Machine-learning estimates, not calculations

compound & space group & system & theory & remark & result \\
\hline
cadmium telluride & - & S-Re pair (S(Te)–Re(Cd)) & ML-predicted HSE06 hybrid DFT & shallow levels aren't counted & (+1/0) donor level above the valence band 1.18 eV \\
4H-silicon carbide & #186 & diffusion of interstitial In, triply positive & surrogate HSE06 hybrid DFT & - & migration barrier 2.39 eV \\
HfZrO4 & Pc & Cu on Zr's site next to Mg on Hf's site, an ordered alloy & ML-HSE06 hybrid DFT & shallow levels aren't counted & (-2/-3) triple acceptor level above the valence band 1.69 eV \\
anatase (titanium dioxide) & - & Hf-Ca pair (Hf(Ti)–Ca(Ti)) & ML-predicted HSE06 hybrid DFT & - & E_bind (Ca(Ti)^{0} + Hf(Ti)^{0} -> (Ca(Ti)-Hf(Ti))^{0}, energy released on pairing) 0.01 eV \\
aluminum nitride & - & Ti-Fe pair (Ti(Al)–Fe(Al)) & ML-HSE06 hybrid DFT & - & E_bind (Fe(Al)^{-1} + Ti(Al)^{+1} -> (Fe(Al)-Ti(Al))^{0}, energy released on pairing) 0.85 eV \\
rhombohedral LAO & #167 & diffusion of interstitial W, net charge +4 & surrogate r2SCAN meta-GGA & - & migration barrier 2.62 eV \\
fluorite calcium fluoride & - & K-Te pair (K(i)–Te(F)) & estimated HSE06 hybrid DFT & shallow levels aren't counted & (0/-2) transition level above the valence band 9.42 eV \\
zinc-blende boron arsenide & #216 & vacancy-mediated Cd diffusion on the B sublattice, net charge -4 & ML-estimated r2SCAN meta-GGA & - & migration barrier 3.86 eV \\